ML estimates for known or invented materials

Within ML-r²SCAN, a (100)-oriented cubic Mg₆Cu₉Ni₄ surface in F4̄3m, #216 is found to have a work function φ of 4.05 eV.